| Compound | Space group | System | Functional | Remark | Result |
|---|---|---|---|---|---|
| La8Sb3Si3 | P2_1, no. 4 | - | ML-r2SCAN+rVV10 | - | ΔEf -1.04 eV per atom |
| Y5Ge3/BP(110) | - | - | ML-r2SCAN with HSE06 band edges | this method failed a lab check | n-type barrier height 1.27 eV |
| amorphous ZnO–Ga2O3–HfO2 (60.8 mol% ZnO, 26.6 mol% Ga2O3, 12.7 mol% HfO2) | - | - | ML-DFT (r2SCAN) | a learned potential made the glass | static dielectric constant 13.1 |
| single-layer MoSSe (Se side down)/Mo(100) interface | - | - | ML-r2SCAN+rVV10 | - | unrelaxed W_sep 1.99 J/m2 |
| Si0.71875As0.28125/Si0.75Ge0.25 on Si0.5Ge0.5(001) | - | - | ML-HSE06 + spin-orbit coupling | this method failed a lab check | conduction-band offset (Si0.75Ge0.25 minus Si0.71875As0.28125) 0.01 eV |
| Gd3InO6 | R-3, no. 148 | O vacancy | ML-r2SCAN with HSE06 band edges | further charges may be stable | acceptor ionization energy (1-/0) 4.68 eV |
| amorphous SiO2–GeO2–P2O5 (55.4 mol% SiO2, 35.9 mol% GeO2, 8.7 mol% P2O5) | - | - | ML-DFT (r2SCAN) | a learned potential made the glass | static dielectric constant 4.60 |
| bismuth (Bi) | R-3m, no. 166 | dilute limit of Zr doping | ML-r2SCAN+rVV10 | - | heat of solution with respect to the pure elemental solute 0.82 eV |
| ZnO | Fm-3m | Zn vacancy, in the growth that favours it most | ML-r2SCAN with HSE06 band edges | further charges may be stable | formation energy with the Fermi level at midgap 1.68 eV |
| junction between AlAs1−xPx (x = 0.625) and Al0.875Ga0.125As0.8125P0.1875, pseudomorphic on GaAs(001) | - | - | ML-HSE06 + spin-orbit coupling | this method failed a lab check | conduction-band offset (Al0.875Ga0.125As0.8125P0.1875 minus AlAs0.375P0.625) 0.27 eV |
| amorphous TiO2–Al2O3–La2O3 (71.8 mol% TiO2, 15.4 mol% Al2O3, 12.8 mol% La2O3) | - | - | ML-DFT (r2SCAN) | a learned potential made the glass | static dielectric constant 22.4 |
| Ca2H2LiN (001) surface | Pnma, no. 62 | - | ML-DFT (r2SCAN) | - | surface formation energy 0.66 J/m2 |
| Cr(110) on BaO(001) (rock salt structure) | - | - | ML-r2SCAN+rVV10 | this method failed a lab check | work of separation 1.10 J/m2 |
| Al3B3O12SnTi | C2/m, no. 12 | at T = 300 K | ML-DFT (r2SCAN) | - | κL (isotopically pure) 5.0 W/(m·K) |
| CdZn14Al | P-6m2 | - | ML-DFT (r2SCAN) | - | unscreened plasma frequency 7.64 eV |
| junction between LaAlxLu1−xO3 (x = 0.75) and BaZrxSn1−xO3 (x = 0.75), pseudomorphic on SrTiO3(001) | - | - | an ML model of a dielectric-dependent hybrid + spin-orbit coupling | this method failed a lab check | conduction-band offset (BaZr0.75Sn0.25O3 minus LaAl0.75Lu0.25O3) -0.96 eV |
| orthorhombic YSi(001)/SiO2(001) (I-42d) contact | - | - | ML-r2SCAN+rVV10 with HSE06 band edges | this method failed a lab check | n-type barrier height 2.54 eV |
| Bi6O12Se | R-3, no. 148 | Nd-on-Bi substitution | an ML model of the study of a defect (r2SCAN, against HSE06's band edges) | further charges may be stable | defect formation energy (DFE) with EF at the center of the band gap, under defect-favoring growth conditions 0.26 eV |
| rhombohedral PdCoO2(0001)/cubic CdTe(110) | - | - | ML-r2SCAN+rVV10 | this method failed a lab check | work of separation 2.37 J/m2 |
| Ta5Nb2Mn | Pbam | (121) surface | ML-DFT (r2SCAN) | - | surface formation energy 2.50 J/m2 |
| C12H15NOS | P-1, no. 2 | - | ML-r2SCAN+rVV10 | - | hole effective mass 8.9 mₑ |
| F-43m GaP(110) on Immm K2PtS2(011) | - | - | ML-r2SCAN+rVV10 with HSE06 band edges | - | valence-band offset (GaP minus K2PtS2) -0.85 eV |
| AgIrP | Pnma, no. 62 | - | ML-r2SCAN, quasi-harmonic to first order | - | direction-averaged linear expansion coefficient αL(300 K) computed with the r2SCAN functional 11.9 ppm/K |
| CaLa2Se4 | I-42d, no. 122 | - | ML-r2SCAN+rVV10 | - | ΔEf -2.34 eV per atom |
| Al3Ru gate electrode on amorphous HfO2, with 4.5 O/nm² at the interface | - | - | ML-DFT (r2SCAN) | a learned potential made the glass | rigid work of separation 3.35 J/m2 |
| YGe on ZnO(000-1) | - | - | ML-r2SCAN with HSE06 band edges | this method failed a lab check | n-type barrier height 0.02 eV |
| BaMnV2O8 | P-3 | neutral O vacancy, O-rich | ML-r2SCAN+U | - | energy of formation 2.70 eV |
| ordered AlCuSiSn0.75Ge0.25P4 | I-4, no. 82 | - | ML-DFT (r2SCAN) | - | estimated band-gap energy 0.84 eV |
| CoSc3Sr | Pm-3m, no. 221 | - | ML-DFT (r2SCAN) | - | estimated band-gap energy 0.00 eV |
| ordered Ba0.4Sr0.6O | P-1, no. 2 | neutral O vacancy, μ_O at the O-rich limit | ML-DFT (r2SCAN) | - | energy of formation 6.40 eV |
| Ca2MnO5Zn | Cmc2_1, no. 36 | - | ML-r2SCAN+U | without LO-TO splitting | highest Γ-point phonon frequency 678 cm⁻¹ |
| YPd3/AlP(110) | - | - | ML-DFT (r2SCAN) | - | interface energy E_int 0.46 J/m2 |